Surrogate-model predictions

* zinc-blende GaAs (F-43m), Si on Ga's site next to Y on Ga's site: ML-HSE06 hybrid DFT binding energy Eb (Si_{Ga}⁺¹ + Y_{Ga}⁰ → (Si_{Ga}–Y_{Ga})⁺¹, energy released on pairing) 0.08 eV
* diamond cubic Si (Fd-3m), Bi–Fe complex (Bi_{Si}–Fe_{i}): ML-HSE06 hybrid DFT binding energy Eb (Fermi level in the middle of the gap, energy released on pairing) -0.13 eV
* wurtzite GaN (P63mc), Hf on Ga's site next to Te on N's site: ML-estimated HSE06 hybrid DFT binding energy Eb (Hf_{Ga}⁺¹ + Te_{N}⁺¹ → (Hf_{Ga}–Te_{N})⁺², energy released on pairing) -0.57 eV
* 3C-SiC (F-43m), defect pair of vanadium replacing C and a Si vacancy defect: ML-estimated HSE06 hybrid DFT binding energy Eb (vanadium_{C}⁺¹ + Vac_{Si}⁰ → (vanadium_{C}–Vac_{Si})⁺¹, energy released on pairing) 3.63 eV